Compound & Method & φ$_{Bn}$ [eV] \\
\hline
palladium (001) bonded to magnesium carbonate (10$\bar{1}$4) & ML-r²SCAN+rVV10 with HSE06 band edges & 3.13 \\
Ir(111) on LaGaO3(010) (orthorhombic perovskite structure) & ML-r²SCAN+rVV10 with HSE06 band edges & 3.05 \\
CuPd(110) on Y2SiO5(−111) (X2 oxyorthosilicate structure) & ML-r²SCAN+rVV10 with HSE06 band edges & 3.42 \\
CuAu (101) bonded to BaO-ended barium titanate (001) & ML-r²SCAN+rVV10 with HSE06 band edges & 2.41 \\
iron (110) bonded to disilicon dinitride oxide (010) & ML-r²SCAN+rVV10 with HSE06 band edges & 3.90 \\
Bi(0001) on CaO(001) (rock salt structure) & ML-r²SCAN+rVV10 with HSE06 band edges & 3.65 \\
tantalum (110) bonded to lithium chloride (110) & ML-r²SCAN+rVV10 with HSE06 band edges & 3.00 \\
cerium (001) bonded to bixbyite-structured indium oxide (110) & ML-r²SCAN+rVV10 with HSE06 band edges & -0.65 \\
gallium (010) bonded to zinc oxide (10$\bar{1}$0) & ML-r²SCAN+rVV10 with HSE06 band edges & -0.09 \\
palladium (001) bonded to diamond-structured carbon (001) & ML-r²SCAN+rVV10 with HSE06 band edges & 4.46 \\
silver (001) bonded to ZrO2-ended barium zirconate (001) & ML-r²SCAN+rVV10 with HSE06 band edges & 1.64 \\
sodium (110) bonded to lithium tantalate (10$\bar{1}$0) & ML-r²SCAN+rVV10 with HSE06 band edges & 0.36 \\
Re(0001) on Sr-ended SrHfO3(010) (orthorhombic perovskite structure) & ML-r²SCAN+rVV10 with HSE06 band edges & 2.22 \\
calcium (001) bonded to potassium bromide (001) & ML-r²SCAN+rVV10 with HSE06 band edges & 0.71 \\
thallium (0001) bonded to Hf-ended strontium hafnate (010) & ML-r²SCAN+rVV10 with HSE06 band edges & 2.24 \\
CuAu (101) bonded to magnesium titanate (0001) & ML-r²SCAN+rVV10 with HSE06 band edges & 2.48 \\
zirconium (0001) bonded to sodium tantalate (001) & ML-r²SCAN+rVV10 with HSE06 band edges & 0.00 \\
iridium (111) bonded to yttrium oxide (110) & ML-r²SCAN+rVV10 with HSE06 band edges & 2.86 \\
rhodium (111) bonded to baddeleyite-structured zirconia (111) & ML-r²SCAN+rVV10 with HSE06 band edges & 1.85 \\
V(110) on BaWO4(101) (scheelite structure) & ML-r²SCAN+rVV10 with HSE06 band edges & 1.13 \\
vanadium (110) bonded to layered boron nitride-structured boron nitride (0001) & ML-r²SCAN+rVV10 with HSE06 band edges & 2.65 \\
Au(111) on Nb2O5(110) (B-type pentoxide structure) & ML-r²SCAN+rVV10 with HSE06 band edges & 1.93 \\
Au(001) on KCl(001) (rock salt structure) & ML-r²SCAN+rVV10 with HSE06 band edges & 3.51 \\
Ir(111) on GaN(11−20) (wurtzite structure) & ML-r²SCAN+rVV10 with HSE06 band edges & 1.53 \\